Compound, Theory, Interfacial dipole energy [eV]
orthorhombic PbZrO3(100)/orthorhombic SiS2(110) interface, ML-r2SCAN+rVV10, 0.49
tetragonal InPS4(100)/tetragonal SnO(001) interface, ML-r2SCAN+rVV10, 0.50
Pnma CaTiO3(001) on Pn-3m SiC2N4(110), ML-r2SCAN+rVV10, -0.74
orthorhombic Zn2SnO4(010) [spinel (110)]/zinc-blende AlSb(110) interface, ML-r2SCAN+rVV10, -0.24
zinc-blende ZnTe(110)/zircon-type ZrSiO4(110) interface, ML-r2SCAN+rVV10, 0.16
tetragonal AgInS2(110)/orthorhombic SrGd2O4(001) interface, ML-r2SCAN+rVV10, 1.32
Td-WTe2(001)/sodalite-type Ca4Al6O13(100) interface, ML-r2SCAN+rVV10, 0.29
hexagonal Zr(0001)/perovskite GdScO3(001) interface, ML-r2SCAN+rVV10, 1.96
orthorhombic NiSi(111)/β-Mg2V2O7(001) interface, ML-r2SCAN+rVV10, 0.08
antifluorite K2Te(111)/trigonal La2O2Se(0001) interface, ML-r2SCAN+rVV10, -0.75
"hexagonal MoTe2(0001)/hexagonal MoSe2(0001) interface, fit 2", ML-r2SCAN+rVV10, -0.07
"hexagonal Hf(0001)/cubic Ge(110) interface, fit 3", ML-r2SCAN+rVV10, 0.00
Pmc21 ScAlN2(010) [wurtzite (10-10)] on Fm-3m CaF2(111), ML-r2SCAN+rVV10, 0.17
trigonal CaMg2As2(0001)/monoclinic MnPS3(001) interface, ML-r2SCAN+rVV10, -0.33
hexagonal MgTe(10-10)/trigonal CaZn2As2(0001) interface, ML-r2SCAN+rVV10, 0.51
bcc W(111)/SiC(111)B [F-43m] interface, ML-r2SCAN+rVV10, -1.14
delafossite PtCoO2(01-12)/cubic BaSnO3(100) interface, ML-r2SCAN+rVV10, 0.69
"rhombohedral RbHoO2(0001)/rhombohedral BaSiF6(10-10) interface, fit 2", ML-r2SCAN+rVV10, -0.63
Pmmn Cu3Ge(100) on R-3m BaNiF6(10-10), ML-r2SCAN+rVV10, -2.39
orthorhombic Mo2C(010)/monoclinic Al2O3(100) interface, ML-r2SCAN+rVV10, 0.95
Fm-3m Pd(111) on P4/nmm SnO(001), ML-r2SCAN+rVV10, 1.35
tetragonal Ta5Si3(110)/orthorhombic PtGeSe(010) interface, ML-r2SCAN+rVV10, -1.05
R-3m PtCoO2(0001) on P42/mnm SnO2(100), ML-r2SCAN+rVV10, -1.34
"hexagonal ZnS(0001)A [4H polytype]/cubic GaAs(111)A interface, fit 3", ML-r2SCAN+rVV10, 0.59